Q: What does ML-r2SCAN+rVV10 give for a Pt(001)/Ta-terminated TaN(10−11) (tungsten carbide type) stack (remark: this method failed a lab check)?
A: The ideal work of separation is 5.63 J m⁻².